Properties predicted by machine learning for possibly hypothetical materials (not calculations).

ML-DFT (r2SCAN) run on SrB2O4 [R-3c, rhombohedral] finished: mean phonon frequency = 580 cm-1